About these data: all values are estimated by a machine-learned model of the named method and are neither calculated nor measured. Some random noise has been added.

Entry for a C–Sn defect pair (CO–SnTi) in tetragonal SrTiO3 (No. 140): ML-HSE binding energy (positive if they attract) (between neutral defects) = 0.3 eV.
For reference, the ML-HSE binding energy (positive if they attract) (between neutral defects) for the (Va_La + Sc_i) complex in hexagonal lanthanum sesquioxide (P-3m1) is 8.1 eV.
What does ML-HSE give for the pairing energy (neutral pair from neutral constituents, > 0 is attractive) of Bi replacing S adjacent to vanadium replacing Mo in 2H-MoS2 (P63/mmc)? 0.3 eV.
System: a tungsten interstitial defect next to an oxygen-site vacancy (W_i–V_O) in wurtzite beryllium monoxide; functional: ML-HSE; binding energy (positive if they attract) (between neutral defects): 3.32 eV.
With exchange and correlation described by ML-HSE, the binding energy (positive if they attract) (between neutral defects) for interstitial Au next to interstitial Fe in theta-Al2O3 (C2/m) is 2.5 eV.
With ML-HSE, the E$_{bind}$ (energy cost of separating the pair) for neutral pair from neutral constituents for the complex formed by a Li atom occupying an Al lattice site and a Cl atom occupying an O lattice site in alpha-Al$_{2}$O$_{3}$ (R$\bar{3}$c, rhombohedral) is 7.5 eV.
Estimated pair binding energy (energy released on pairing) for neutral defects for the Cl_O–In_Mg complex in MgO (#225) (ML-HSE): 0.6 eV.
The ML-HSE data give the binding energy Eb for neutral defects (energy cost of separating the pair) for an O vacancy adjacent to Zn replacing Ge (VO–ZnGe) in rutile germanium(IV) oxide as about 3.7 eV.
ML-HSE | Se on N's site next to interstitial Zn in wurtzite GaN (P63mc) | E_bind for neutral pair from neutral constituents (energy released on pairing) | 0.7 eV
The E_bind (neutral pair from neutral constituents, > 0 is attractive) for a rhenium–chromium defect pair (Re_Sc–Cr_i) in C-type scandium oxide, according to ML-HSE, is 1.72 eV.
We report the ML-HSE binding energy (positive if they attract) (between neutral defects) for La on Al's site next to interstitial Ag in wurtzite AlN (P63mc) as 0.5 eV.
Turning to interstitial Al next to interstitial Na in bixbyite In2O3 (Ia-3), the ML-HSE association energy (isolated defects minus complex) for neutral pair from neutral constituents amounts to about -0.3 eV.
We report the ML-HSE binding energy (positive if they attract) (between neutral defects) for the complex formed by palladium on the gallium site and a manganese interstitial in 3C-gallium phosphide as about 1.89 eV.
The binding energy (separated minus paired, all defects neutral) that ML-HSE assigns to ML MoTe<sub>2</sub> with the V_Mo defect sitting right next to substitutional O on the Mo site is about 0.7 eV.
